Properties predicted by machine learning for real and hypothetical materials (not first-principles results).

SrY₂S₄ (Pnma) was studied in ML-DFT (r2SCAN), where its predicted least direct gap equals 2.2 eV.
SbPO4 (I41/amd) was studied in ML-DFT (r2SCAN), where its predicted least direct gap equals 4.5 eV.
RbMoO2F3 (Imma) was studied in ML-hybrid DFT (HSE06), where its predicted least direct gap equals 5.2 eV.
SeF₂ (P1̄) was studied in ML-hybrid DFT (HSE06), where its predicted least direct gap equals 2.9 eV.
S(PO₄)₂ (P3̄m1) was studied in ML-hybrid DFT (HSE06), where its predicted least direct gap equals 5.5 eV.
K₃Tl₂I₅ (R3̄m) was studied in ML-r²SCAN+rVV10, where its predicted least direct gap equals 3.7 eV.
Within ML-DFT (PBEsol), Tl₃BaCdV₃O₁₄ (Cc) is found to have a predicted least direct gap of 1.7 eV.
C₈H₄N₂S₂ (P2₁/c) was studied in ML-hybrid DFT (HSE06), where its predicted least direct gap equals 3.6 eV.